Machine-learning estimates, not calculations

{"formula": "P-1 HfZrO4(110) [baddeleyite (110)] on Fm-3m KF(100)", "xc": "ML-estimated r2SCAN+rVV10", "work of separation [J/m²]": 0.8}
{"formula": "Cmcm YGe3(010) on P21 HfZrO4(001) [ferroelectric hafnia (100)]", "xc": "ML-estimated r2SCAN+rVV10", "remark": "this method failed a lab check: work of separation", "work of separation [J/m²]": 1.6}